Estimates, from a fitted model

For each compound: ML-estimated E_g [eV]; ML-estimated Debye temperature [K]; ML-estimated thermal conductivity λ [W m⁻¹ K⁻¹]; ML-estimated temperature of fusion [kelvins]; ML-estimated highest phonon frequency [cm-1]
Sn0.4Ca0.6Se = 1.43, 249, 1.03, 1389, 200
Zn4PdO5.7Se0.3 = 2.17, 375, 3.57, 1472, 690
Cs0.06Rb0.94LaSe2 = 3.18, 199, 1.74, 1590, 160
Pb0.99Cd0.01Te = 0.31, 168, 2.00, 1190, 32
Na2In3AgSe6 = 1.81, 183, 0.72, 997, 230
MgHf3NiO8 = 4.02, 470, 3.70, 2353, 770
Zn6S5I2 = 3.02, 241, 1.77, 1300, 360
Sr2CoO3 = 1.67, 398, 2.91, 1872, 590
K3BeGe2AsSe9 = 1.92, 177, 0.83, 841, 470
La2MnSe4 = 1.55, 224, 1.25, 1692, 220
Sb0.4In0.6Cl3 = 3.70, 157, 0.57, 483, 340
Ca3Ga6Sn2S14 = 2.89, 271, 1.06, 1187, 400
YCrIrO6 = 0.65, 400, 4.99, 1581, 820
Na0.4Li0.6Cl = 8.60, 353, 2.63, 845, 250
CsMg3AsH6Se8 = 2.28, 180, 0.79, 682, 1900
Ag3RbTe5Tm2 = 1.25, 164, 0.61, 1227, 170
Cs4Mn(SiSe3)2 = 2.56, 141, 0.60, 1005, 460
Mn2PSe4Br (Pna2_1, no. 33) = 2.37, 189, 1.52, 1025, 430
Eu3B4TeO13 = 3.07, 449, 4.45, 1534, 1200
Sr0.5Ge0.5S = 2.22, 265, 1.62, 1224, 320
Al2As7Ga3Sr3 = 1.21, 281, 1.94, 1412, 360
CsMn1.92V0.08B3O7 = 3.76, 394, 2.56, 1363, 1500
Zr0.7Ti0.3O2 = 3.78, 575, 3.46, 2287, 780
NF4HgCl3 = 3.53, 139, 0.64, 289, 1300